Surrogate-model predictions

Q: What does estimated r2SCAN+rVV10 give for hexagonal Re(0001)/trigonal BiPO4(10-10) (remark: this method failed a lab check: work of separation)?
A: The interfacial work of separation is 1.1 J/m^2.

Q: What does estimated r2SCAN+rVV10 give for β-TeO3(0001)/rhombohedral InF3(11-20)?
A: The interfacial work of separation is 1.2 J/m^2.

Task: estimate the estimated r2SCAN+rVV10 result for cubic VN(100)/cubic NiMnSb(100).
Answer: interfacial work of separation 3 J/m^2

Task: estimate the estimated r2SCAN+rVV10 result for rhombohedral BaTiO3(11-20)/orthorhombic OsP2(101).
Answer: interfacial work of separation 1.1 J/m^2

Task: estimate the estimated r2SCAN+rVV10 result for hexagonal HfB2(10-11)/cubic LaZn(111).
Answer: interfacial work of separation 2.9 J/m^2

Q: What does estimated r2SCAN+rVV10 give for cubic TiN(100)/hexagonal Co(10-10)?
A: The interfacial work of separation is 2.6 J/m^2.

Task: estimate the estimated r2SCAN+rVV10 result for orthorhombic CaZrO3(100)/palmierite-type Ba3V2O8(01-12).
Answer: interfacial work of separation 1.2 J/m^2

Q: What does estimated r2SCAN+rVV10 give for hexagonal Mo2GaC(0001)/grossite CaAl4O7(110) (remark: this method failed a lab check: work of separation)?
A: The interfacial work of separation is 2.2 J/m^2.